# A fitted model's guesses

ML-r²SCAN gives FePd4Sn3 (space group P4/mmm) a longitudinal sound speed of 4.12 km/s.
ML-r2SCAN+rVV10 gives Ge7H5AgP2 (space group P21/c) a longitudinal sound speed of 3.54 km/s.
ML-r²SCAN gives Be2SrGa2O6 (space group I4/mmm) a longitudinal sound speed of 6.88 km/s.
ML-r2SCAN+U predicts that Ba4Ge3S10 (space group Fmmm, No. 69) has a longitudinal sound speed of 3.79 km/s.